Estimates for ideal, clean interfaces

Ho(10-11) [P6₃/mmc] deposited on Cu₁₅Si₄(110) [I-43d]
functional: ML-predicted r²SCAN+rVV10
separation work: 3.3 J m⁻²

CsPbBr₃(100) [Pm-3m] deposited on Cu₂O(110) [Pn-3m]
functional: ML-predicted r²SCAN+rVV10
separation work: 1 J m⁻²

NiAl(110) [Pm-3m] deposited on CaTi₂O₄(021) [Cmcm]
functional: ML-predicted r²SCAN+rVV10
separation work: 2.6 J m⁻²

La₁₀Si₈O₃(10-10) [P6/mmm] deposited on YIr₂(111) [Fd-3m]
functional: ML-predicted r²SCAN+rVV10
separation work: 3.2 J m⁻²

DyH₂(111) [Fm-3m] deposited on Bi₂Te₃(0001) [R-3m]
functional: ML-predicted r²SCAN+rVV10
remark: this method failed a lab check: work of separation
separation work: 0.9 J m⁻²

Rh₂S₃(010) [Pbcn] deposited on ZnFe₂O₄(110) [Fd-3m]
functional: ML-predicted r²SCAN+rVV10
separation work: 1.3 J m⁻²

TiAl-terminated Ti₃AlC(001) with a La(111) overlayer
functional: ML-predicted r²SCAN+rVV10
remark: this method has passed no lab check, and failed one on pairs that react
ideal work of separation (W_sep): 2.2 J m⁻²

Sr(0001) [P6₃/mmc] deposited on NiSb(10-11) [P6₃/mmc]
functional: ML-predicted r²SCAN+rVV10
separation work: 2 J m⁻²

RbNdS₂(0001) [R-3m] deposited on GeSb₂Te₄(0001) [R-3m]
functional: ML-predicted r²SCAN+rVV10
separation work: 0.3 J m⁻²

Ag₃Sn(100) [Pmmn] deposited on Tm(10-11) [P6₃/mmc]
functional: ML-predicted r²SCAN+rVV10
separation work: 2.6 J m⁻²

P21/m ZrTe3(001) on I4/mmm SnF4(001)
functional: ML-predicted r²SCAN+rVV10
remark: this method failed a lab check: work of separation
separation work: 0.2 J m⁻²

Nb(110) [Im-3m] deposited on Sb₂Se₃(100) [Pnma]
functional: ML-predicted r²SCAN+rVV10
remark: this method failed a lab check: work of separation
separation work: 2.7 J m⁻²

Pm-3m AuZn(111) on Fm-3m K2Te(111)
functional: ML-predicted r²SCAN+rVV10
remark: this method failed a lab check: work of separation
separation work: 0.6 J m⁻²

Fd-3m Si(110) on F-43m BeS(110)
functional: ML-predicted r²SCAN+rVV10
separation work: 0.9 J m⁻²

SiGe(110) [F-43m] deposited on MgGeP₂(110) [I-42d]
functional: ML-predicted r²SCAN+rVV10
separation work: 2.3 J m⁻²

Cmcm ZrSi2(001) on Pa-3 SrN2O6(100)
functional: ML-predicted r²SCAN+rVV10
remark: this method failed a lab check: work of separation
separation work: 1 J m⁻²

ZnO(10-10) [P6₃mc] deposited on 4H SiC(11-20)
functional: ML-predicted r²SCAN+rVV10
separation work: 2.6 J m⁻²

P6/mmm YSi2(10-11) on P-62m NaO(0001)
functional: ML-predicted r²SCAN+rVV10
remark: this method failed a lab check: work of separation
separation work: 1 J m⁻²

Pd₃Sn(111) [Pm-3m] deposited on MoO₂(10-1) [P2₁/c]
functional: ML-predicted r²SCAN+rVV10
separation work: 1.2 J m⁻²

PtGe(011) [Pnma] deposited on PaN(111) [Fm-3m]
functional: ML-predicted r²SCAN+rVV10
separation work: 3.7 J m⁻²

Fe₄N(110) [Pm-3m] deposited on ZnPtF₆(01-12) [R-3]
functional: ML-predicted r²SCAN+rVV10
remark: this method failed a lab check: work of separation
separation work: 2.3 J m⁻²

P4/nmm ZrSiSe(001) on Pm-3m MgPd(110)
functional: ML-predicted r²SCAN+rVV10
separation work: 1 J m⁻²

WC(10-10) [P-6m2] deposited on Ag₂SiS₃(001) [P2₁/c]
functional: ML-predicted r²SCAN+rVV10
remark: this method failed a lab check: work of separation
separation work: 0.9 J m⁻²

Ti₅Si₃(10-10) [P6₃/mcm] deposited on YRh₂(100) [Fd-3m]
functional: ML-predicted r²SCAN+rVV10
separation work: 3.9 J m⁻²

LaSeF(10-12) [P6₃/mmc] deposited on Ca₃PN(110) [Pm-3m]
functional: ML-predicted r²SCAN+rVV10
separation work: 1.4 J m⁻²

W(100) [Pm-3n] deposited on WB₂(0001) [P6₃/mmc]
functional: ML-predicted r²SCAN+rVV10
separation work: 6.5 J m⁻²

LiBr(110) [Fm-3m] deposited on BaB₂Se₆(001) [Cmce]
functional: ML-predicted r²SCAN+rVV10
separation work: 0.3 J m⁻²

TaC(100) [Fm-3m] deposited on InGaP₂(100) [P-4m2] [zincblende (110)]
functional: ML-predicted r²SCAN+rVV10
remark: this method failed a lab check: work of separation
separation work: 1 J m⁻²

Pnma Ni2Si(101) on R-3m Bi4Te3(10-14)
functional: ML-predicted r²SCAN+rVV10
remark: this method failed a lab check: work of separation
separation work: 1.6 J m⁻²

Ti₃AlC(100) [Pm-3m] deposited on Y₂C₃(100) [I-43d]
functional: ML-predicted r²SCAN+rVV10
separation work: 3.1 J m⁻²

Ti₂GaC(0001) [P6₃/mmc] deposited on NiGe(001) [Pnma]
functional: ML-predicted r²SCAN+rVV10
separation work: 3.9 J m⁻²

Ir₃Si(101) [I4/mcm] deposited on MgF₂(101) [P4₂/mnm]
functional: ML-predicted r²SCAN+rVV10
remark: this method failed a lab check: work of separation
separation work: 0.7 J m⁻²